crystal  symmetry  functional  result
BiLa4PS2  P2/m  ML-r²SCAN+rVV10  interband ε2 (2 eV) 4.10
U-Ti-Ga-Co compound U4Ti4Ga13Co2  P6mm  ML-r2SCAN  lead of parallel spins over the best other order -17 meV per magnetic atom
KGePS4  P21/c  ML-r²SCAN shifted to the HSE06 gap  onset of direct absorption at 1 per μm 3.29 eV
Cu3Zn5Al6Mg6Ba3  P3m1  ML-r2SCAN  absorption of a small sphere in water (400 to 700 nm) 12.8 μm²/μm³
K2PbTiO4  P2/m  ML-HSE06  predicted least direct gap with spin-orbit coupling 3.11 eV
YMg2ZrTaIn5  I4/mmm  ML-r2SCAN  least unscreened plasma energy over polarisations 3.35 eV
Sr-Ca-Cu compound SrCa2Cu2  P4/mbm  ML-r2SCAN  width of hyperbolic range 0.000 eV
monoclinic alumina(100) covered by tetragonal bismuth oxychloride (001)  -  ML-r²SCAN+rVV10 with HSE06 band edges  conduction offset (film less substrate) -3.92 eV